Rough figures, taken from calculations and perturbed at random

alpha-Al2O3 (R-3c), titanium replacing an aluminum atom next to an Y_Al substitution
functional: approximate HSE06
binding energy (positive if they attract) (between neutral defects): 0.31 eV

monoclinic HfO2 (P21/c), interstitial N atom paired with a single Si atom replacing Hf at nearest-neighbour distance
functional: approximate HSE06
remark: N_i can rearrange into a lower defect
association energy for Si_Hf(0) + N_i(+3) → Si_Hf–N_i(+3): 2.72 eV